Estimated by a model fitted to DFT

{"compound": "Cd(0001)/Ta-terminated TaB2(0001) interface", "method": "ML-estimated r²SCAN+rVV10", "remark": "this method has passed no lab check, and failed one on pairs that react", "interfacial cleavage energy [J/m2]": 3.1}
{"compound": "Ag(001) on TiC(110) (rock salt structure)", "method": "ML-estimated r²SCAN+rVV10", "remark": "this method has passed no lab check, and failed one on pairs that react", "interfacial cleavage energy [J/m2]": 2.3}